Learned estimates of DFT results for real and hypothetical materials (not simulated directly)

Calculations on the ScRh3/Si(110) metal-semiconductor junction with ML-r2SCAN yield an interface energy of -1.82 J/m².

Calculations on the ScAs/BAs(001) metal-semiconductor junction with ML-r2SCAN yield an interface energy of 1.13 J/m².

With ML-r2SCAN, we obtain for the Ru2B3/GaN(10-10) metal-semiconductor junction an interface energy of 1.75 J/m².

Calculations on the AuGa2/InP(001) metal-semiconductor junction with ML-r2SCAN yield an interface energy of 0.55 J/m².